Output of a DFT surrogate:

| formula | method | mass density (ρ) [g cm⁻³] |
|---|---|---|
| amorphous Rh59Ta22Sr19 oxide | an ML model of a learned potential | 5.20 |
| amorphous 84Ga2O3-11Y2O3-5La2O3 (mol%) | an ML model of a learned potential | 4.51 |